Estimated by a model fitted to DFT

ML-predicted HSE06 predicts that the O_Si-Li_i pair in diamond cubic Si has a binding energy (Fermi level at mid-gap) of 0.88 eV.